Approximate values: calculated results with some random noise added.

For the pairing energy (E$_{F}$ at the CBM, positive means attraction) of the Mg$_{Ga}$–O$_{N}$ pair in gallium mononitride (GaN), approximate HSE yields about 1.28 eV.
Next is Ni migration by the interstitial mechanism in InGaAs2 (P-4m2, ordered zinc-blende, charge 0), where approximate r²SCAN puts the E$_{mig}$ for 3D diffusion at about 0.39 eV.
If approximate HSE is used for the Al$_{Si}$–N$_{C}$ pair in 3C-carborundum (remark: Al_Si(0) may not be converged), the resulting pairing energy (neutral pair from neutral constituents, positive means attraction) is about 2.9 eV.
Approximate HSE | the Ge$_{Si}$–Mg$_{Si}$ pair in 4H-carborundum | (−/2−) charge transition level below the CBM | about 1.9 eV
Question: For Ru solute in Al at 750 K, what is the lowest site segregation energy ΔE$_{seg}$ in approximate r²SCAN? Answer: -0.63 eV.
Result for the MoO$_{2}$ (100)–Au (111) interface, approximate r2SCAN+rVV10 level, ideal work of separation (W$_{sep}$): 1.19 J m⁻².
Method: approximate r²SCAN; property: shift in band alignment of Si$_{0.5}$Ge$_{0.5}$ with respect to silicon; structure: Sn in place of Ge or Si at the interface of Si0.5Ge0.5 on Si(110) (1.19×10¹⁴ per cm²) (remark: the alloy is an ordered stand-in); value: about 0.00 eV.
This section concerns the C$_{N}$–V$_{B}$ pair in h-boron nitride (remark: C_N–v_B(-3) may not be converged; C_N–v_B can rearrange into a lower defect), whose (2−/3−) charge transition level above the VBM in approximate HSE is about 4.43 eV.
The table lists the approximate r²SCAN E(d = 4.57 Å) − E(nearest pair) for q = +2 (lowest found) for the F$_{O}$–Nb$_{Zr}$ pair in monoclinic zirconium(IV) oxide as -0.03 eV.
If approximate HSE06 with spin–orbit coupling is used for the In$_{0.6875}$Ga$_{0.3125}$As–InAs heterointerface, pseudomorphic on InAs(001), the resulting electron barrier from In$_{0.6875}$Ga$_{0.3125}$As into InAs is -0.1 eV.
For reference, the approximate r²SCAN impurity segregation energy (interface minus bulk GaP) for interfacial Br_i in GaP/Si(001) (0.84×10¹⁴ cm⁻²) is -0.31 eV.
